## cadmium hafnium oxide (CdHf2O5) (Cmcm), Cd_Hf
ML-DD-RSH-CAM results
remark: further charges may be stable
charge-state transition level (0/+) referenced to the VBM: 1.68 eV

## BaGeTeO6 (P-6c2), F on O's site
ML-r2SCAN with HSE06 band edges results
remark: further charges may be stable
charge-state transition level (0/+) referenced to the VBM: 3.72 eV